Neural-network predictions (not first-principles results):

| Formula | Space group | Method | Remark | Result |
|---|---|---|---|---|
| RbCuBeTe2 | Cmme | ML-HSE06 | - | estimated bandgap 2.31 eV |
| BePH3 | C2 | ML-r2SCAN+rVV10 | - | estimated bandgap 3.43 eV |
| In0.125Al0.875N/In0.125Al0.25Ga0.625N interface, (0001) orientation, at the in-plane lattice constant of GaN | - | ML-HSE06+SOC | this method failed a lab check | valence band offset ΔE_v (positive if lower in In0.125Al0.25Ga0.625N) -0.42 eV |
| Pd3Al/SiO2 | - | ML-r²SCAN | a learned potential made the glass | work per unit area to separate the interface without relaxation 0.37 J m-2 |
| Ge/Si0.125Ge0.875 interface, (110) orientation, at the in-plane lattice constant of Si | - | ML-HSE06+SOC | this method failed a lab check | conduction band offset ΔE_c (positive if lower in Ge) -0.02 eV |
| Te in Cu at 400 K | - | ML-r²SCAN | - | grain-boundary segregation free energy ΔG_seg -0.97 eV |
| Mn6AgP4 | P-6m2 | ML-r²SCAN | - | estimated bandgap 0.00 eV |
| TiC/GaN(10-10) | - | ML-r2SCAN with HSE06 band edges | this method failed a lab check | Schottky barrier height for electrons 0.65 eV |